Rough figures, taken from calculations and perturbed at random.

For β-silicon nitride-type Si3N4(0001) with an Al(111) overlayer (remark: this method failed its lab check), we find the approximate r²SCAN+rVV10 W_sep to be about 1.9 J m⁻².
The value we adopt for the approximate HSE06 with spin–orbit coupling conduction band discontinuity ΔEc (positive if higher in In0.625Al0.375P0.375Sb0.625) of the GaSb/In0.625Al0.375P0.375Sb0.625 heterojunction on GaSb(001) is -0.1 eV.
When the (Ga_Si–S_Si) defect complex in Si is treated with approximate DFT-HSE06, the binding energy (neutral defects, positive = bound) is about 2.53 eV.
The approximate HSE06 with spin–orbit coupling prediction for the conduction band discontinuity ΔEc (positive if higher in In0.875Ga0.125As0.625P0.375) of the InAlAs (In fraction 0.5625)/In0.875Ga0.125As0.625P0.375 heterojunction on InP(110) is about -0.53 eV.
Property: valence band discontinuity ΔEv (positive if higher in CdTe); system: the CdTe/HgCdTe (Hg fraction 0.3125) heterojunction on CdTe(110); approximate HSE06 with spin–orbit coupling value: about -0.3 eV.
Turning to vacancy-mediated indium diffusion on the tantalum sublattice in rocksalt TaC, the approximate DFT-r2SCAN max. ETS over solute jumps amounts to about 1.7 eV.
Applied to the (C_O–Si_Ga) defect complex in β-Ga2O3 (remark: C_O–Si_Ga(+5) may not be converged; C_O(+5) may not be converged), approximate DFT-HSE06 gives the binding energy (Fermi level at the host's own trapped hole's level, positive = bound) as -1.5 eV.
Property: metastable ε(2−/3−) − Ev; system: the (Mg_Sc–Vac_Sc) defect complex in cubic Sc2O3; approximate DFT-r2SCAN value: 0.90 eV.
This section concerns single-layer ZrSe2 supported on NiAl(110), whose work per unit area to rigidly separate the interface in approximate r²SCAN+rVV10 is about 0.35 J m⁻².
Going by approximate DFT-r2SCAN, the vacancy formation energy E_f for vacancy-mediated chromium diffusion on the aluminum sublattice in Al (remark: The lowest form has the vacancy as far from the guest as the definition allows, so they may repel, and be kept together only by the definition) should be about 1.0 eV.
